Rough figures, taken from calculations and perturbed at random

crystal; space group; case; functional; remark; binding energy (positive if they attract) (between neutral defects) [eV]
monoclinic HfO2; P21/c; In_Hf-S_O pair; approximate HSE06; a level of In_Hf–S_O may be missing; 1.63